Estimated by a model fitted to DFT

According to surrogate r²SCAN+rVV10, Zr(0001) on VC(110) (rock salt structure) (remark: this method has passed no lab check, and failed one on pairs that react) has an ideal work of separation (W_sep) of 5.7 J/m².

At the surrogate r²SCAN+rVV10 level, the Y₂Si₂O₇(110)/Ru(0001) interface (remark: this method failed a lab check: a work of adhesion's change between two substrates) shows an ideal work of separation (W_sep) of 1.08 J/m².